Estimates for ideal, clean interfaces

{"compound": "GaAs(100) with a TaSi₂(0001) overlayer", "method": "ML-predicted r2SCAN+rVV10", "remark": "this method failed a lab check: work of separation", "work of separation W_sep [J m-2]": 1.97}
{"compound": "Mg(101̄0) with a LaZn(100) overlayer", "method": "ML-predicted r2SCAN+rVV10", "work of separation W_sep [J m-2]": 1.83}
{"compound": "Li(110)/TiSi(210) interface", "method": "ML-predicted r2SCAN+rVV10", "remark": "this method has passed no lab check, and failed one on pairs that react", "work of separation W_sep [J m-2]": 1.82}
{"compound": "bcc W(100) with a LaMg(100) overlayer", "method": "ML-predicted r2SCAN+rVV10", "work of separation W_sep [J m-2]": 3.03}
{"compound": "K₂MgH₄(001) with a ZnSiAs₂(100) overlayer", "method": "ML-predicted r2SCAN+rVV10", "work of separation W_sep [J m-2]": 0.45}
{"compound": "AlF₃(011̄2) with a PtAl(100) overlayer", "method": "ML-predicted r2SCAN+rVV10", "remark": "this method failed a lab check: work of separation", "work of separation W_sep [J m-2]": 0.91}
{"compound": "MoSe₂(0001) with an YSe(100) overlayer", "method": "ML-predicted r2SCAN+rVV10", "remark": "this method failed a lab check: work of separation", "work of separation W_sep [J m-2]": 0.64}
{"compound": "I4/mcm Pt3Ge(112) on Pnma CaSc2O4(001)", "method": "ML-predicted r2SCAN+rVV10", "remark": "this method failed a lab check: work of separation", "work of separation W_sep [J m-2]": 1.46}
{"compound": "Fm-3m Au(100) on F-43m TmNiSb(100)", "method": "ML-predicted r2SCAN+rVV10", "remark": "this method failed a lab check: work of separation", "work of separation W_sep [J m-2]": 2.39}
{"compound": "CuPd(110) on Ti-ended TiB2(0001) (aluminium diboride structure)", "method": "ML-predicted r2SCAN+rVV10", "remark": "this method has passed no lab check, and failed one on pairs that react", "work of separation W_sep [J m-2]": 4.93}
{"compound": "cubic CuI(100) with a CuAl(001) overlayer", "method": "ML-predicted r2SCAN+rVV10", "remark": "this method failed a lab check: work of separation", "work of separation W_sep [J m-2]": 1.25}
{"compound": "R-3m Y2C(10-14) on P63/mcm Zr5Al3C(10-10)", "method": "ML-predicted r2SCAN+rVV10", "work of separation W_sep [J m-2]": 2.1}
{"compound": "P63/mmc Ru(0001) on P-3m1 Mg3Sb2(0001)", "method": "ML-predicted r2SCAN+rVV10", "remark": "this method failed a lab check: work of separation", "work of separation W_sep [J m-2]": 2.02}
{"compound": "Nb₃Ge(100) with a Pt(111) overlayer", "method": "ML-predicted r2SCAN+rVV10", "work of separation W_sep [J m-2]": 5.3}
{"compound": "NaBr(110) with a Ni₃P(100) overlayer", "method": "ML-predicted r2SCAN+rVV10", "remark": "this method failed a lab check: work of separation", "work of separation W_sep [J m-2]": 0.64}
{"compound": "V(110)/SnO₂(110) interface", "method": "ML-predicted r2SCAN+rVV10", "remark": "this method failed a lab check: a work of adhesion's change between two substrates", "work of separation W_sep [J m-2]": 4.6}
{"compound": "NaCl(110) with a Mo₃Ga(110) overlayer", "method": "ML-predicted r2SCAN+rVV10", "remark": "this method failed a lab check: work of separation", "work of separation W_sep [J m-2]": 0.97}
{"compound": "LaNi₂(111) with a Ta₂Si(112) overlayer", "method": "ML-predicted r2SCAN+rVV10", "work of separation W_sep [J m-2]": 3.36}
{"compound": "I4/mcm Ni2B(211) on Fm-3m SrO(100)", "method": "ML-predicted r2SCAN+rVV10", "remark": "this method failed a lab check: work of separation", "work of separation W_sep [J m-2]": 1.06}
{"compound": "P6422 TaSi2(10-10) on Cmcm InBr(010)", "method": "ML-predicted r2SCAN+rVV10", "remark": "this method failed a lab check: work of separation", "work of separation W_sep [J m-2]": 1.36}
{"compound": "Immm Ti3B4(001) on Fm-3m Cu(100)", "method": "ML-predicted r2SCAN+rVV10", "work of separation W_sep [J m-2]": 3.13}
{"compound": "SrGd₂O₄(100) with a CuAu(110) overlayer", "method": "ML-predicted r2SCAN+rVV10", "remark": "this method failed a lab check: work of separation", "work of separation W_sep [J m-2]": 0.74}
{"compound": "Ti₃O(101̄0) with a Cr₃C(001) overlayer", "method": "ML-predicted r2SCAN+rVV10", "work of separation W_sep [J m-2]": 4.92}
{"compound": "ZnIn₂Te₄(001) with a PbS(100) overlayer", "method": "ML-predicted r2SCAN+rVV10", "work of separation W_sep [J m-2]": 0.62}